{"compound": "a-Sn-In-Ga-O (cation ratio Sn:In:Ga = 71:15:14)", "method": "ML-r2SCAN+rVV10", "remark": "a learned potential made the glass", "density [g/cm³]": 6.51}
{"compound": "bilayer MoCo2Se4", "method": "ML-r2SCAN+rVV10", "remark": "this method failed a lab check", "work of separation [J/m²]": 0.353}
{"compound": "rhombohedral hafnium disulfide", "space_group": "No. 166", "system": "Nb-for-Hf substitution", "method": "ML-r2SCAN+rVV10 with HSE06 band edges", "remark": "further charges may be stable", "transition level above valence band (0/-1) [eV]": 1.52}
{"compound": "tetragonal Sc3Ag2", "space_group": "No. 127", "method": "ML-r2SCAN", "resistivity at 300 K [μΩ cm]": 109}
{"compound": "InTi11O20", "space_group": "Pm", "method": "ML-r2SCAN+U", "hole mass [m_e]": 16.4}
{"compound": "Ta5Si3 on Ga2AsSb(110)", "method": "ML-r2SCAN", "interface energy [J/m²]": 1.36}
{"compound": "Rb3Ag2", "space_group": "Pnma", "system": "(301) surface", "method": "ML-r2SCAN", "surface energy [J/m2]": 0.15}
{"compound": "amorphous tellurium germanium oxide (Ge/(Te+Ge) = 0.41)", "method": "ML-r2SCAN with HSE06's shift", "remark": "a learned potential made the glass; this method failed a lab check", "predicted Tauc gap [eV]": 3.83}
{"compound": "rhombohedral TiNb3O6", "space_group": "No. 148", "system": "Sc-for-O substitution, defect formation energy minimized over growth conditions", "method": "ML-r2SCAN with HSE06 band edges", "remark": "further charges may be stable", "formation energy with Fermi level in mid gap [eV]": 3.67}
{"compound": "a-Cr–Ni–N–O (56 at.% Cr, 27 at.% Ni, 10 at.% N and 7 at.% O, 2.547 g/cm3)", "method": "ML-r2SCAN", "remark": "a learned potential made the glass", "static dielectric constant": 16.1}
{"compound": "interface of SrHfO3 with BaHf0.75Sn0.25O3 (substrate: KTaO3(001))", "method": "an ML model of a dielectric-dependent hybrid + SOC", "remark": "this method failed a lab check", "electron barrier from the first layer into the second [eV]": -0.07}
{"compound": "hexagonal ScAl4N5", "space_group": "No. 186", "system": "Al antisite on the Sc site, defect formation energy minimized over growth conditions", "method": "ML-r2SCAN with HSE06 band edges", "remark": "further charges may be stable", "formation energy with Fermi level in mid gap [eV]": -0.66}